Machine-learning estimates, not calculations

Pnma PtSi(100) on P4/nmm CaHI(001) by surrogate r²SCAN+rVV10 (remark: this method failed a lab check: work of separation) → work of separation (WoS) 0.27 J/m^2